Estimates for ideal, clean interfaces

tetragonal TiAl3(101) on a tetragonal Ta2Ni(110) substrate by surrogate r2SCAN+rVV10 -> work of separation (WoS) 4.3 J/m2